At the ML-HSE06 with spin–orbit coupling level, an InAsP (P fraction 0.25)/In0.6875Ga0.3125As0.3125P0.6875 heterostructure, (001) orientation, at the in-plane lattice constant of InP (remark: this method failed a lab check) shows a hole barrier from the first layer into the second of 0.24 eV.
According to ML-HSE06 with spin–orbit coupling, a SiGe (Ge fraction 0.5625)/SiGe (Ge fraction 0.09375) heterostructure, (001) orientation, at the in-plane lattice constant of Ge (remark: this method failed a lab check) has a hole barrier from the first layer into the second of 0.22 eV.
At the ML-HSE06 with spin–orbit coupling level, a GaSb/ZnSeTe (Te fraction 0.875) heterostructure, (001) orientation, at the in-plane lattice constant of InAs (remark: this method failed a lab check) shows a hole barrier from the first layer into the second of 0.79 eV.
According to ML-HSE06 with spin–orbit coupling, a SiGe (Ge fraction 0.75)/Zn0.8125Cd0.0625Mg0.125Se heterostructure, (001) orientation, at the in-plane lattice constant of Si0.75Ge0.25 (remark: this method failed a lab check) has a hole barrier from the first layer into the second of 1.34 eV.
According to ML-HSE06 with spin–orbit coupling, a GaAsSb (Sb fraction 0.1875)/AlGaAs (Al fraction 0.1875) heterostructure, (001) orientation, at the in-plane lattice constant of InP (remark: this method failed a lab check) has a hole barrier from the first layer into the second of 0.22 eV.
At the ML-HSE06 with spin–orbit coupling level, an In0.375Ga0.625As0.4375Sb0.5625/InAlAs (In fraction 0.5) heterostructure, (001) orientation, at the in-plane lattice constant of InP (remark: this method failed a lab check) shows a hole barrier from the first layer into the second of 0.89 eV.
According to ML-HSE06 with spin–orbit coupling, an AlP/In0.3125Al0.125Ga0.5625As0.625P0.375 heterostructure, (001) orientation, at the in-plane lattice constant of AlP (remark: this method failed a lab check) has a hole barrier from the first layer into the second of -1.13 eV.
According to ML-HSE06 with spin–orbit coupling, an In0.9375Ga0.0625As0.875P0.125/InAlAs (In fraction 0.3125) heterostructure, (110) orientation, at the in-plane lattice constant of InP (remark: this method failed a lab check) has a hole barrier from the first layer into the second of 0.39 eV.
At the ML-HSE06 with spin–orbit coupling level, an In0.875Al0.0625Ga0.0625As0.9375Sb0.0625/Cd0.8125Mg0.1875S0.4375Se0.5625 heterostructure, (001) orientation, at the in-plane lattice constant of GaSb (remark: this method failed a lab check) shows a hole barrier from the first layer into the second of 1.12 eV.
At the ML-HSE06 with spin–orbit coupling level, Si0.15625Ge0.84375/Ge on GaAs(110) (remark: this method failed a lab check) shows a hole barrier from the first layer into the second of -0.11 eV.
At the ML-HSE06 with spin–orbit coupling level, a ZnSSe (Se fraction 0.8125)/SiGe (Ge fraction 0.96875) heterostructure, (001) orientation, at the in-plane lattice constant of GaAs (remark: this method failed a lab check) shows a hole barrier from the first layer into the second of -1.55 eV.
At the ML-HSE06 with spin–orbit coupling level, an InGaSb (In fraction 0.4375)/AlAsSb (Sb fraction 0.9375) heterostructure, (001) orientation, at the in-plane lattice constant of GaSb (remark: this method failed a lab check) shows a hole barrier from the first layer into the second of 0.62 eV.